Properties predicted by machine learning for known or invented materials:

Crystal & Symmetry & Method & Plasma frequency [eV] \\
\hline
orthorhombic MnPdSi$_2$ & Cmcm, #63 & ML-r2SCAN meta-GGA & 3.3 \\